Estimates from a network trained on simulations (not first-principles results)

At the ML-r2SCAN+rVV10 level, the (110) surface of RaTaO3 (Pm-3m) shows a work function of 2.90 eV.
At the ML-r2SCAN level, monoclinic BeK$_{2}$GeS$_{4}$ (C2, no. 5) shows a bulk modulus of 24.4 GPa.
At the ML-r2SCAN on a learned potential's paths level, B vacancy diffusion in hexagonal MnVB$_{4}$ (P6/mmm, no. 191) (path: the easiest) shows a migration barrier of 1.00 eV.
At the ML-r2SCAN level, TcMo on amorphous Al2O3 with 7 O/nm² between them (remark: a learned potential made the glass; this method failed a lab check) shows an effective work function of 5.10 eV.
At the ML-r2SCAN level, trigonal MoNbKO$_{6}$ (P3, no. 143) (for T = 300 K) shows an isotopically pure lattice thermal conductivity of 2.07 W/(m K).
At the ML-r2SCAN+rVV10 level, a-Ag$_{0.57}$Se$_{0.43}$ (remark: a learned potential made the glass) shows a density of 7.31 g/cm³.
According to ML-r2SCAN with HSE06 band edges, Y2In on GaAs(001) (remark: this method failed a lab check) has an electron barrier of 0.23 eV.
At the ML-r2SCAN+rVV10 level, a-Ge$_{0.06}$Sb$_{0.05}$Te$_{0.89}$ (remark: a learned potential made the glass) shows a density of 5.71 g/cm³.
According to ML-r2SCAN, tetragonal GaSr$_{2}$Ba (P4/mmm, no. 123) has a bulk modulus of 16.3 GPa.
According to ML-HSE06, a Si vacancy (V$_{Si}$) in hexagonal Si$_{3}$N$_{4}$ (P6$_{3}$/m, no. 176) (remark: further charges may be stable) has a transition level above valence band (0/-1) of 1.68 eV.
According to ML-HSE06, trigonal Na$_{2}$SrS$_{2}$ (P$\bar{3}$m1, no. 164) has an electronic permittivity of 3.66.
At the ML-r2SCAN level, triclinic Au$_{5}$SbSn$_{4}$ (P1, no. 1) shows an energy of formation of -0.06 eV/atom.
According to ML-r2SCAN, orthorhombic Cu$_{2}$YZn (Amm2, no. 38) has an energy of formation of -0.24 eV/atom.
At the ML-r2SCAN+rVV10 level, a Sc(0001)/BeO(11$\bar{2}$0) stack (remark: this method failed a lab check) shows a work of separation of 1.27 J/m².
At the ML-r2SCAN level, the orthorhombic Co$_{2}$MnB$_{2}$(131) surface (Cmmm, no. 65) shows a surface energy of 2.31 J/m2.
At the ML-r2SCAN+rVV10 level, the (01-18) surface of K2Ti(BO3)2 (R-3m) (from the bulk band edges) shows an ionization energy of 5.31 eV.
According to ML-r2SCAN, the orthorhombic Mg$_{4}$BaSi$_{2}$(131) surface (Cmmm, no. 65) has a work function of 3.44 eV.
According to ML-r2SCAN+rVV10, Im-3m Na(111) on R-3m PtTe(0001) (remark: this method failed a lab check) has a work of separation of 1.03 J/m².
At the ML-r2SCAN+rVV10 level, the monoclinic InK$_{5}$Se$_{4}$(011) surface (P2$_{1}$/m, no. 11) shows a surface energy of 0.29 J/m2.
According to ML-HSE06, Y incorporated on the Ca sublattice (Y$_{Ca}$) in cubic Ca$_{3}$GeO (Pm$\bar{3}$m, no. 221) (remark: further charges may be stable) has a transition level above valence band (+1/0) of 0.44 eV.
According to ML-r2SCAN, Pd in dilute solid solution in cubic Mo (Im$\bar{3}$m, no. 229) has a heat of solution from its element of 0.95 eV.
According to ML-r2SCAN, the (101) surface of Nb5Si3 (I4/mcm) has a work function of 3.96 eV.
According to ML-r2SCAN+rVV10, the cubic SnSr$_{3}$S(111) surface (Pm$\bar{3}$m, no. 221) has a work function of 3.07 eV.
According to ML-r2SCAN, rhombohedral Sn$_{2}$Co$_{5}$Si (R$\bar{3}$m, no. 166) has an energy of formation of 0.02 eV/atom.